Crystal  Symmetry  System  Functional  Result
O3RbSTl  R-3m, No. 166  -  ML-DFT-r2SCAN  effective electron mass in the c direction 1.12 m0
AgGa4PtRhY  P2_1/m, No. 11  -  ML-DFT-r2SCAN  elastic constant C66 44.1 GPa
O6Si2Zr  Cm, No. 8  300 K  ML-DFT-r2SCAN  Λ_median of heat-carrying phonons 21.5 nm
Te2TlY  R-3m, No. 166  neutral missing Tl atom (v_Tl)  ML-r²SCAN+rVV10  vacancy-induced change in total magnetic moment -0.002 μB
MgMn2Sn2Sr  P-3m1, No. 164  -  ML-DFT-r2SCAN  spectral width of the hyperbolic regime 0.000 eV
Cr3PdP4  Pm  -  ML-DFT-r2SCAN  B/G 1.32
BeCrO4  Cmcm, No. 63  -  ML-r²SCAN shifted to the HSE06 gap  long-wavelength refractive index 2.15
Ag2CLa3NSc3  P2/m, No. 10  -  ML-r²SCAN+rVV10  Fermi-level density of states 0.75 per eV per atom
Ag2Br4H16N2O6  P2_1/c, No. 14  -  ML-r²SCAN+rVV10  estimated dE_g/d ln V -0.50 eV
Ni9O10  C2/m, No. 12  -  ML-DFT-r2SCAN  largest site-resolved magnetic moment 1.60 μB
Al9NSb8  P1, No. 1  -  ML-DFT-r2SCAN  magnetic moment per atom 0.000 μB per atom
EuF3  Pnma, No. 62  300 K  ML-DFT-r2SCAN  median τ of heat-carrying phonons 4.8 ps